Estimated by a model fitted to DFT

| Formula | Method | Remark | Result |
|---|---|---|---|
| fcc Co(110)/monoclinic YTaO₄(010) interface | ML-predicted r2SCAN+rVV10 | this method failed a lab check: work of separation | work of separation (WoS) 1.22 J/m^2 |
| hexagonal Ru(101̄1)/cubic ZrRh₃(111) interface | ML-predicted r2SCAN+rVV10 | - | work of separation (WoS) 5.38 J/m^2 |
| CsCl-type LiTl(110)/β-CdUO₄(010) interface | ML-predicted r2SCAN+rVV10 | this method failed a lab check: work of separation | work of separation (WoS) 1.32 J/m^2 |
| hexagonal NiAs(101̄0)/hexagonal TaB₂(101̄1) interface | ML-predicted r2SCAN+rVV10 | - | work of separation (WoS) 1.69 J/m^2 |
| tetragonal Y₂BiO₂(001)/orthorhombic SrHfO₃(010) interface | ML-predicted r2SCAN+rVV10 | this method failed a lab check: work of separation | work of separation (WoS) 1.13 J/m^2 |
| CsCl-type YbIn(111)/bcc K(110) interface | ML-predicted r2SCAN+rVV10 | - | work of separation (WoS) 1.01 J/m^2 |
| MAX-phase Ti₂GaN(0001)/perovskite CaSnO₃(100) interface | ML-predicted r2SCAN+rVV10 | this method failed a lab check: work of separation | work of separation (WoS) 4.48 J/m^2 |
| defect chalcopyrite ZnAl₂Se₄(100)/rock-salt KH(100) interface | ML-predicted r2SCAN+rVV10 | - | work of separation (WoS) 0.26 J/m^2 |
| C49 ZrSi₂(001)/bcc Ra(100) interface | ML-predicted r2SCAN+rVV10 | - | work of separation (WoS) 1.09 J/m^2 |
| C49 ZrSi₂(010)/cubic FeNi₃(111) interface | ML-predicted r2SCAN+rVV10 | - | work of separation (WoS) 4.64 J/m^2 |
| Sr(001)/scheelite-structured CaWO₄(112) interface | ML-predicted r2SCAN+rVV10 | this method failed a lab check: a work of adhesion's change between two substrates | interfacial cleavage energy 0.87 J/m^2 |
| trigonal Cs₂PtC₂(101̄0)/trigonal La₂O₂S(011̄1) interface | ML-predicted r2SCAN+rVV10 | - | work of separation (WoS) 0.24 J/m^2 |
| NaTl-type LiGa(110)/orthorhombic Zn₂SnO₄(001) [spinel (100)] interface | ML-predicted r2SCAN+rVV10 | this method failed a lab check: work of separation | work of separation (WoS) 1.82 J/m^2 |
| α-Ti₂Se(100)/L10 NbIr(100) interface | ML-predicted r2SCAN+rVV10 | - | work of separation (WoS) 4.26 J/m^2 |
| I4/m Ti4O5(001) on I4/m Nb4N5(100) | ML-predicted r2SCAN+rVV10 | - | work of separation (WoS) 2.36 J/m^2 |
| tetragonal TiAl(101)/hexagonal YB₂(101̄1) interface | ML-predicted r2SCAN+rVV10 | - | work of separation (WoS) 3.12 J/m^2 |
| Pm-3m CsCl(100) on I-42d CuGaSe2(110) | ML-predicted r2SCAN+rVV10 | - | work of separation (WoS) 0.46 J/m^2 |
| Fm-3m Th(100) on I-42m V3S(101) | ML-predicted r2SCAN+rVV10 | - | work of separation (WoS) 2.97 J/m^2 |
| tetragonal SrS₂(112)/β-ThCl₄(001) interface | ML-predicted r2SCAN+rVV10 | - | work of separation (WoS) 0.53 J/m^2 |
| tetragonal ZrSiSe(001)/tetragonal Hf₂Si(101) interface | ML-predicted r2SCAN+rVV10 | - | work of separation (WoS) 1.52 J/m^2 |
| Hf(0001) on B-ended NbB2(0001) (aluminium diboride structure) | ML-predicted r2SCAN+rVV10 | this method has passed no lab check, and failed one on pairs that react | interfacial cleavage energy 7.2 J/m^2 |
| trigonal AgScSe₂(101̄0)/cubic BaF₂(111) interface | ML-predicted r2SCAN+rVV10 | - | work of separation (WoS) 0.83 J/m^2 |
| Y(0001)/B-type pentoxide-structured Ta₂O₅(100) interface | ML-predicted r2SCAN+rVV10 | this method failed a lab check: a work of adhesion's change between two substrates | interfacial cleavage energy 2.42 J/m^2 |
| orthorhombic BaPd(111)/cubic Yb(100) interface | ML-predicted r2SCAN+rVV10 | - | work of separation (WoS) 1.52 J/m^2 |
| Pm-3m LuPd(110) on Aea2 Si2CN4(100) | ML-predicted r2SCAN+rVV10 | this method failed a lab check: work of separation | work of separation (WoS) 2.06 J/m^2 |
| Ag(111) on Mo-ended Mo3Si(110) (A15 structure) | ML-predicted r2SCAN+rVV10 | this method has passed no lab check, and failed one on pairs that react | interfacial cleavage energy 2.71 J/m^2 |
| cubic LaRu₂(100)/monoclinic NbTe₂(201̄) interface | ML-predicted r2SCAN+rVV10 | - | work of separation (WoS) 1.7 J/m^2 |
| cubic CoSi(110)/rhombohedral RbSmSe₂(0001) interface | ML-predicted r2SCAN+rVV10 | this method failed a lab check: work of separation | work of separation (WoS) 0.37 J/m^2 |
| orthorhombic Pd₇Se₄(010)/orthorhombic VB(001) interface | ML-predicted r2SCAN+rVV10 | - | work of separation (WoS) 3.83 J/m^2 |
| cubic Ba₃SnO(111)/WC-type ZrTe(101̄0) interface | ML-predicted r2SCAN+rVV10 | - | work of separation (WoS) 1.16 J/m^2 |
| hexagonal Ti₂GaC(0001)/cubic TaN(100) interface | ML-predicted r2SCAN+rVV10 | - | work of separation (WoS) 3.79 J/m^2 |
| trigonal PtSe₂(0001)/cubic SrPd₂(111) interface | ML-predicted r2SCAN+rVV10 | - | work of separation (WoS) 1.4 J/m^2 |